Machine-learning estimates, not calculations

{"compound": "TiC(110) (rock salt type)–Rh(111) interface", "method": "surrogate r2SCAN+rVV10", "remark": "this method has passed no lab check, and failed one on pairs that react", "separation work [J m-2]": 5.11}
{"compound": "Fm-3m NbC(100) on Pnma Ca3SiO(001)", "method": "surrogate r2SCAN+rVV10", "remark": "this method failed a lab check: work of separation", "ideal work of separation (W_sep) [J m-2]": 1.09}
{"compound": "KMgF3(100)/Ba2SnO4(001)", "method": "surrogate r2SCAN+rVV10", "ideal work of separation (W_sep) [J m-2]": 2.03}
{"compound": "Cu3TaSe4(100)/BaWO4(001)", "method": "surrogate r2SCAN+rVV10", "ideal work of separation (W_sep) [J m-2]": 0.73}
{"compound": "TaSi2(0001) (C40 type)–Zn(0001) interface", "method": "surrogate r2SCAN+rVV10", "remark": "this method has passed no lab check, and failed one on pairs that react", "separation work [J m-2]": 2.19}
{"compound": "HoMg(110)/MoO3(100)", "method": "surrogate r2SCAN+rVV10", "remark": "this method failed a lab check: work of separation", "ideal work of separation (W_sep) [J m-2]": 4.75}
{"compound": "Ba2ZnN2(001)/AgIn5Se8(001)", "method": "surrogate r2SCAN+rVV10", "ideal work of separation (W_sep) [J m-2]": 0.89}
{"compound": "Nb3B4(001)/Ta2B(101)", "method": "surrogate r2SCAN+rVV10", "ideal work of separation (W_sep) [J m-2]": 5.03}